{"formula": "TbRu2P2", "sg": "Pnma", "case": "(011) surface", "xc": "ML-DFT-r2SCAN", "work function Φ [eV]": 3.70}
{"formula": "Ga3IrY2 (10-13) surface", "sg": "P6_3/mmc, No. 194", "xc": "ML-DFT-r2SCAN", "work function Φ [eV]": 3.42}
{"formula": "BiFe (110) surface", "sg": "P-1, No. 2", "xc": "ML-r²SCAN+rVV10", "work function Φ [eV]": 4.20}
{"formula": "Au6Pt6Zn9Y5La4 (10-2) surface", "sg": "Pc, No. 7", "xc": "ML-DFT-r2SCAN", "work function Φ [eV]": 3.48}